Estimated by a model fitted to DFT

1. film of β-Ta2N(0001) on C15 LuIr2(111): ML-predicted r²SCAN+rVV10 work of separation 6.44 J/m²
2. film of hexagonal TaSi2(10-10) on cubic InSb(100): ML-predicted r²SCAN+rVV10 (remark: this method failed a lab check: work of separation) work of separation 1.83 J/m²
3. film of CsCl-type YbPd(111) on fcc Au(110): ML-predicted r²SCAN+rVV10 work of separation 2.92 J/m²
4. Al-ended AlB2(0001) with a CuPd(110) overlayer: ML-predicted r²SCAN+rVV10 (remark: this method has passed no lab check, and failed one on pairs that react) work of separation 4.13 J/m²